Estimated by a model fitted to DFT

[estimated r2SCAN+rVV10] In(001) [I4/mmm] on V₃Si(100) [Pm3̄n]: work per unit area to separate the interface into two free surfaces = 2.42 J/m^2
[estimated r2SCAN+rVV10] CsS(010) [Immm] on CuPN₂(100) [I4̄2d]: work per unit area to separate the interface into two free surfaces = 0.87 J/m^2
[estimated r2SCAN+rVV10] Cu₂HgGeS₄(001) [I4̄2m] on FeP₂(101) [Pnnm]: work per unit area to separate the interface into two free surfaces = 1.11 J/m^2
[estimated r2SCAN+rVV10] TbMg(110) [Pm3̄m] on ZnS(110) [F4̄3m] (remark: this method failed a lab check: work of separation): work per unit area to separate the interface into two free surfaces = 1.93 J/m^2
[estimated r2SCAN+rVV10] Pnma Nb2C(100) on R-3m B6P(0001) (remark: this method failed a lab check: work of separation): work per unit area to separate the interface into two free surfaces = 4.11 J/m^2
[estimated r2SCAN+rVV10] Fm-3m NiSi2(110) on F-43m BN(110) (remark: this method failed a lab check: work of separation): work per unit area to separate the interface into two free surfaces = 0.96 J/m^2
[estimated r2SCAN+rVV10] HfC(100) [Fm3̄m] on Ag₃AsS₄(010) [Pmn2₁] (remark: this method failed a lab check: work of separation): work per unit area to separate the interface into two free surfaces = 1.27 J/m^2
[estimated r2SCAN+rVV10] Au(001)/matlockite-type BiOCl(001) interface (remark: this method failed a lab check: a work of adhesion's change between two substrates): reversible work per unit area to separate the interface into two free surfaces = 0.42 J/m^2
[estimated r2SCAN+rVV10] TaAs₂(101̄) [C2/m] on Ag(110) [Fm3̄m]: work per unit area to separate the interface into two free surfaces = 1.43 J/m^2
[estimated r2SCAN+rVV10] Ni(111)/molybdenum disilicide-type WSi₂(001) interface (remark: this method has passed no lab check, and failed one on pairs that react): reversible work per unit area to separate the interface into two free surfaces = 4.62 J/m^2
[estimated r2SCAN+rVV10] Sr(101̄1) [P6₃/mmc] on TaAs(103) [I4₁md]: work per unit area to separate the interface into two free surfaces = 1.79 J/m^2
[estimated r2SCAN+rVV10] Fm-3m K2PdCl6(111) on P63/mmc Sc2O2S(0001): work per unit area to separate the interface into two free surfaces = 0.48 J/m^2